Machine-learning estimates, not calculations

| compound | space group | system | functional | result |
|---|---|---|---|---|
| zinc-blende GaAs | F-43m | one Na atom in place of a host Ga atom immediately neighbouring one Be atom in place of a host Ga atom | estimated HSE06 | reaction energy gain for Be_Ga(-1) + Na_Ga(-1) → Be_Ga–Na_Ga(-2) -0.01 eV |
| monoclinic HfO2 | - | single Li atom replacing Hf with Si on the Hf sublattice as its nearest neighbour | estimated HSE06 | energy released by the reaction Li_Hf(-3) + Si_Hf(-1) → Li_Hf–Si_Hf(-4) 0.31 eV |
| molybdenite (MoS2) | P63/mmc | interstitial C next to interstitial Cu | surrogate HSE06 | stabilization energy of the pair in C_i(0) + Cu_i(0) → C_i–Cu_i(0) 1.23 eV |
| wurtzite GaN | - | interstitial F beside Y at a Ga site | ML-estimated HSE06 | binding energy of the neutral pair 0.71 eV |
| SiGe, ordered as zinc blende (the real alloy is random) | - | Sb replacing a Si atom paired with a F_i interstitial | ML-HSE06 | binding energy (positive if they attract) (Sb_Si(+1) + F_i(+1) → Sb_Si–F_i(+2)) -0.32 eV |
| silicon | - | Te on Si's site next to interstitial Fe | estimated HSE06 | pair binding energy at total charge 0 0.43 eV |
| β-Si3N4 | - | Ca_Si-Y_Si pair | surrogate HSE06 | reaction energy gain for Ca_Si(+1) + Y_Si(0) → Ca_Si–Y_Si(+1) 1 eV |
| rhombohedral LaAlO3 | - | Ag_Al-Mo_La complex | surrogate HSE06 | E_B (neutral) 4.58 eV |
| rutile SnO2 | - | Mg occupying one Sn site with the Ta_Sn substitutional defect as its nearest neighbour | ML-predicted HSE06 | binding energy (positive if they attract) (between neutral defects) 2.85 eV |
| 3C-SiC | - | Sc on Si's site next to a vacancy of C | surrogate HSE06 | energy lowering upon pairing, Sc_Si(-1) + v_C(+2) → Sc_Si–v_C(+1) 2.46 eV |
| wurtzite AlN | P63mc | single As atom replacing N with a single Hf atom replacing Al as its nearest neighbour | estimated HSE06 | fixed-charge binding energy for As_N(0) + Hf_Al(-1) → As_N–Hf_Al(-1) 0.75 eV |
| orthorhombic Si2N2O | - | Zn_Si substitutional defect in the first coordination shell of La at a site normally held by Si | ML-predicted HSE06 | defect-pair binding energy for La_Si(-1) + Zn_Si(-2) → La_Si–Zn_Si(-3) -1.21 eV |
| zincite (ZnO) | - | first-neighbour pair formed by Nb occupying one Zn site and Mn at an interstitial site | surrogate HSE06 | energy lowering upon pairing, Nb_Zn(+1) + Mn_i(+1) → Nb_Zn–Mn_i(+2) 0.27 eV |
| Hf0.5Zr0.5O2 in hafnia's polar orthorhombic form, with Hf and Zr in alternate (001) planes | - | Be at a Hf site next to a vacant O site | estimated HSE06 | binding energy (positive if they attract) (Be_Hf(-2) + v_O(0) → Be_Hf–v_O(-2)) 0.3 eV |
| rutile TiO2 | - | Mg on Ti's site next to interstitial Fe | surrogate HSE06 | binding energy of the -1 complex 0.34 eV |
| diamond | - | N_C-Sr_C pair | estimated HSE06 | binding energy of the +1 complex 3.5 eV |